Surrogate-model predictions for materials that may not exist (not simulated directly).

[ML-hybrid DFT (HSE06)] TlAsO4 (thallium(III) arsenate) [R3, No. 146], (21-31) surface plane, from the bulk band edges: ionization potential (IP) = 9.13 eV
[ML-r²SCAN with HSE06 band edges] Mg3Cd6Te2Se6S [Imma], Te vacancy, in the growth that favours it most (remark: further charges may be stable): defect formation energy with E_F halfway between the VBM and CBM = 0.68 eV
[ML-DFT (r2SCAN)] B7BeVZr3 [P3m1, No. 156]: estimated bandgap = 0.00 eV
[ML-r²SCAN+rVV10] C8H2O4Cl4 [P2_1/c, No. 14], (010) surface plane: ionization potential (IP) = 6.43 eV
[ML-DFT (r2SCAN)] Ca4Ag3Br12 [Im-3] (remark: without LO-TO splitting): ω_max(Γ) = 213 cm⁻¹
[ML-hybrid DFT (HSE06)] Na4HF3 [Pm-3m]: estimated bandgap = 6.35 eV
[ML-hybrid DFT (HSE06)] amorphous Si0.5Zn0.5O0.863N0.425 (remark: a learned potential made the glass): estimated electronic band gap taking tail states into account = 3.59 eV
[ML-r²SCAN+rVV10] Hf2O7Sc2 [Fd-3m, No. 227]: CBM effective mass = 0.90 mₑ
[ML-r²SCAN+rVV10] Sb(0001)/ML ZrS3: unrelaxed work of separation W_sep = 0.28 J m-2
[ML-r²SCAN+rVV10] Co2MnSi(111)/LiI(100) stack (remark: this method failed a lab check): work of interfacial separation = 0.85 J m-2
[ML-DFT (r2SCAN)] a-SiO2/a-HfO2 interface with Mo–Pm oxide interlayer (cation ratio 50:50) (remark: a learned potential made the glass; this method failed a lab check; the HfO2 is largely crystalline): threshold voltage shift ΔV_th = -0.354 V
[ML-r²SCAN+rVV10] NbAs(001)/SnF3(100) stack (remark: this method failed a lab check): work of interfacial separation = 2.48 J m-2